Estimates for ideal, clean interfaces

{"formula": "FeNi3(110) (Pm-3m)/PdTe(10-10) (P6_3/mmc) stack", "xc": "ML-predicted r²SCAN+rVV10", "work of separation [J/m²]": 2.46}
{"formula": "Ga2O3(100) (C2/m)/CuGaSe2(101) (I-42d) stack", "xc": "ML-predicted r²SCAN+rVV10", "work of separation [J/m²]": 0.41}
{"formula": "CaWO4(001) (I4_1/a)/ZnS(100) (F-43m) stack", "xc": "ML-predicted r²SCAN+rVV10", "work of separation [J/m²]": 0.86}
{"formula": "LaMg(100) (Pm-3m)/NaI(100) (Fm-3m) stack", "xc": "ML-predicted r²SCAN+rVV10", "remark": "this method failed a lab check: work of separation", "work of separation [J/m²]": 0.42}
{"formula": "Pd(111) in contact with PbF2(111) (fluorite type)", "xc": "ML-predicted r²SCAN+rVV10", "remark": "this method failed a lab check: a work of adhesion's change between two substrates", "work of separation [J/m²]": 0.9}
{"formula": "MoS2(0001) (P6_3/mmc)/RbH(100) (Fm-3m) stack", "xc": "ML-predicted r²SCAN+rVV10", "work of separation [J/m²]": 0.31}
{"formula": "TaNi2(112) (I4/mmm)/ScPdSb(100) (F-43m) stack", "xc": "ML-predicted r²SCAN+rVV10", "remark": "this method failed a lab check: work of separation", "work of separation [J/m²]": 3.11}
{"formula": "NiAs(10-10) (P6_3/mmc)/YAg(111) (Pm-3m) stack", "xc": "ML-predicted r²SCAN+rVV10", "work of separation [J/m²]": 3.05}
{"formula": "TaB2(0001) (P6/mmm)/Cr3C2(001) (Pnma) stack", "xc": "ML-predicted r²SCAN+rVV10", "work of separation [J/m²]": 5.52}
{"formula": "Nb5B6(010) (Cmmm)/ScAlN2(010) (Pmc2_1) [wurtzite (10-10)] stack", "xc": "ML-predicted r²SCAN+rVV10", "remark": "this method failed a lab check: work of separation", "work of separation [J/m²]": 2.59}
{"formula": "Ag(111) (Fm-3m)/Al(110) (Fm-3m) stack", "xc": "ML-predicted r²SCAN+rVV10", "work of separation [J/m²]": 1.84}
{"formula": "Ba3As2O8(01-12) (R-3m)/MgAl2O4(110) (Fd-3m) stack", "xc": "ML-predicted r²SCAN+rVV10", "work of separation [J/m²]": 1.58}
{"formula": "Rh(001) in contact with NiSi(011) (MnP type)", "xc": "ML-predicted r²SCAN+rVV10", "remark": "this method has passed no lab check, and failed one on pairs that react", "work of separation [J/m²]": 4.71}
{"formula": "PdTe(10-11) (P6_3/mmc)/MoO3(100) (Pnma) stack", "xc": "ML-predicted r²SCAN+rVV10", "remark": "this method failed a lab check: work of separation", "work of separation [J/m²]": 0.41}
{"formula": "CuCrO2(1-102) (R-3m)/InGaSb2(100) (P-4m2) [zincblende (110)] stack", "xc": "ML-predicted r²SCAN+rVV10", "work of separation [J/m²]": 0.6}
{"formula": "Ca3SiO(100) (Pnma)/MgF2(110) (P4_2/mnm) stack", "xc": "ML-predicted r²SCAN+rVV10", "work of separation [J/m²]": 0.81}
{"formula": "Pt2Si3(10-10) (P6_3/mmc)/Li3N(11-20) (P6/mmm) stack", "xc": "ML-predicted r²SCAN+rVV10", "remark": "this method failed a lab check: work of separation", "work of separation [J/m²]": 2.59}
{"formula": "I-4 Ni3P(110) on R-3m KTbS2(10-14)", "xc": "ML-predicted r²SCAN+rVV10", "remark": "this method failed a lab check: work of separation", "work of separation [J/m²]": 1.09}
{"formula": "Pm-3m TiRu(100) on Fm-3m Pb(100)", "xc": "ML-predicted r²SCAN+rVV10", "work of separation [J/m²]": 2.84}
{"formula": "ScB2(10-11) (P6/mmm)/Nb3Se4(10-10) (P6_3/m) stack", "xc": "ML-predicted r²SCAN+rVV10", "work of separation [J/m²]": 1.68}
{"formula": "ZrTe(10-10) (P-6m2)/BaCO3(101) (Pnma) stack", "xc": "ML-predicted r²SCAN+rVV10", "remark": "this method failed a lab check: work of separation", "work of separation [J/m²]": 0.28}
{"formula": "SrWO4(001) (I4_1/a)/Ag2O(100) (Pn-3m) stack", "xc": "ML-predicted r²SCAN+rVV10", "work of separation [J/m²]": 0.86}
{"formula": "Sn(100) (I4_1/amd)/AgInSe2(110) (I-42d) stack", "xc": "ML-predicted r²SCAN+rVV10", "remark": "this method failed a lab check: work of separation", "work of separation [J/m²]": 0.62}
{"formula": "Pm-3m Sr3SnO(110) on Pnma Cs2S(100)", "xc": "ML-predicted r²SCAN+rVV10", "remark": "this method failed a lab check: work of separation", "work of separation [J/m²]": 0.53}
{"formula": "ZrGe2(001) (Cmcm)/NaCl(110) (Fm-3m) stack", "xc": "ML-predicted r²SCAN+rVV10", "remark": "this method failed a lab check: work of separation", "work of separation [J/m²]": 0.46}
{"formula": "P63/mmc Ti3Al(0001) on P63/mmc La(0001)", "xc": "ML-predicted r²SCAN+rVV10", "work of separation [J/m²]": 2.65}
{"formula": "Ti2AlN(0001) (P6_3/mmc)/MnIr(110) (P4/mmm) stack", "xc": "ML-predicted r²SCAN+rVV10", "work of separation [J/m²]": 5.34}
{"formula": "MoSi2(110) (I4/mmm)/NbN(100) (Fm-3m) stack", "xc": "ML-predicted r²SCAN+rVV10", "work of separation [J/m²]": 2.6}
{"formula": "P63/mmc Be(0001) on F-43m CdTe(110)", "xc": "ML-predicted r²SCAN+rVV10", "remark": "this method failed a lab check: work of separation", "work of separation [J/m²]": 0.61}
{"formula": "LaNi2(100) (Fd-3m)/Ti6Ge5(010) (Ibam) stack", "xc": "ML-predicted r²SCAN+rVV10", "work of separation [J/m²]": 2.82}
{"formula": "Al(001) in contact with Sr-terminated SrZrO3(101) (orthorhombic perovskite type)", "xc": "ML-predicted r²SCAN+rVV10", "remark": "this method failed a lab check: a work of adhesion's change between two substrates", "work of separation [J/m²]": 1.07}
{"formula": "BiVO4(010) (C2/c)/Cs2PtCl6(100) (Fm-3m) stack", "xc": "ML-predicted r²SCAN+rVV10", "work of separation [J/m²]": 0.22}